## interface between VSn$_{2}$ and Ga$_{2}$AsSb(001)
ML-DFT (r2SCAN) results
interface energy per unit area: 0.71 J/m2

## B6 Ge1 O18 Ra7 (#148)
ML-DFT (r2SCAN) results
formation energy from the elements: -2.82 eV/atom

## InTaO$_{4}$ (indium tantalate) (#14), (011)-oriented surface
ML-r²SCAN+U results
ionisation energy: 7.68 eV

## Hf1 Sc1 Ta14 (#6)
ML-DFT (r2SCAN) results
estimated band gap: 0.00 eV